Machine-learning estimates, not calculations

Al on Ti's site next to Ge on Sr's site in antiferrodistortive SrTiO3 was studied in surrogate HSE06, where its complex binding energy for total charge +1 equals 0.2 eV.
Within surrogate HSE06, Zn on Al's site next to interstitial O in wurtzite AlN [P63mc] (remark: shallow levels aren't counted) is found to have a ε(0/-1) measured down from the conduction band edge of 4.25 eV.
Within ML-HSE06, a complex of N substituting for S and Zn substituting for Mo in bulk 2H-MoS2 (remark: shallow levels aren't counted) is found to have a distance of the 0/-1 level below the conduction band of 1.25 eV.
One Cr atom in an interstitial position and the O interstitial on neighbouring sites in HfZrO4 [Pc] (an ordered alloy) was studied in ML-predicted HSE06 (remark: shallow levels aren't counted), where its 0/-1 level, VBM-referenced equals 3.38 eV.